formula	symmetry	functional	gap slope with pressure [meV/GPa]
KRbNbAt6	Immm	ML-r2SCAN+rVV10	-66
Ba2CaSi6O12N2	P-3	ML-r²SCAN	49
HBa2P5O15	Pc	ML-r²SCAN	74
Zr2SnTeS6	I4mm	ML-r2SCAN+rVV10	-46
AgTaMo2S6	Cmcm	ML-r2SCAN+rVV10	-20
C10H10N2O3	Aea2	ML-r2SCAN+rVV10	-122
CaThSeO6	P-31c	ML-r²SCAN	32
C8H16N2O6Zn	P21/c	ML-r2SCAN+rVV10	-51
TlCrF6	R-3	ML-r2SCAN+U	11
Tl4Hf3S14	C2/c	ML-r²SCAN	-51
Sr2YCu2SbO8	P4/mmm	ML-r²SCAN	6
Co6Hg3PHF22	P-1	ML-r2SCAN+rVV10	2
Al6S7	P21/m	ML-r²SCAN	-71
Y3TlSnSeF10	P4/nmm	ML-r²SCAN	-27
TaON (tantalum oxynitride)	Fdd2	ML-r²SCAN	-3
CsMgVF6	P21	ML-r2SCAN+U	1